Estimated by a model fitted to DFT

| compound | space group | system | functional | remark | result |
|---|---|---|---|---|---|
| alpha-quartz SiO2 | P3221 | substitutional P on the Si sublattice beside substitutional Ca on the Si sublattice | ML-HSE06 | - | binding energy with pair and constituents neutral 5.99 eV |
| hafnon (HfSiO4) | - | Nb on the Hf sublattice paired with C on the O sublattice at nearest-neighbour distance | surrogate HSE06 | shallow levels aren't counted | position of the -1/-2 level above the VBM 5.16 eV |
| bixbyite In2O3 | Ia-3 | As on O's site next to Li on In's site | estimated HSE06 | - | stabilization energy of the pair in As_O(+5) + Li_In(-1) → As_O–Li_In(+4) 5.04 eV |
| diamond cubic Si | Fd-3m | Fe atom at an interstitial site next to a Ni interstitial | surrogate HSE06 | shallow levels aren't counted | ε(+1/0) above the valence band maximum 0.74 eV |
| monoclinic HfO2 | - | Y on Hf's site next to interstitial K | ML-predicted HSE06 | - | binding energy (positive if they attract) (Y_Hf(-1) + K_i(-1) → Y_Hf–K_i(-2)) 0.05 eV |
| SrTiO3 | I4/mcm | interstitial Ni [+2], tetragonal | ML-r2SCAN | - | migration energy 2.06 eV |
| CuAu-I ordered InGaAs2 | - | complex of one Sc atom in place of a host Ga atom and a single Ta atom replacing Ga at nearest-neighbour separation, an ordered alloy | ML-predicted HSE06 | - | binding energy evaluated at mid-gap 0.03 eV |
| C | Fd-3m | Ag on C's site next to interstitial C | ML-estimated HSE06 | - | energy lowering upon pairing, Ag_C(-3) + C_i(0) → Ag_C–C_i(-3) 2.62 eV |
| h-BN | - | As occupying one B site next to an interstitial Li atom | estimated HSE06 | - | binding energy of the pair in charge state +1 0.77 eV |
| hexagonal GaN | - | complex of F replacing a N atom and interstitial N | estimated HSE06 | - | binding energy (attraction positive) for F_N(+2) + N_i(0) → F_N–N_i(+2) 0.75 eV |
| wurtzite AlN | P63mc | nearest-neighbour pair of Fe on the Al sublattice and one Cl atom in place of a host N atom | ML-HSE06 | - | binding energy (positive if they attract) (Cl_N(+1) + Fe_Al(-1) → Cl_N–Fe_Al(0)) 1.54 eV |
| Si3N4 | P63/m | interstitially diffusing Fe [+3], β-phase | ML-predicted r2SCAN | - | kinetic barrier to long-range diffusion 0.35 eV |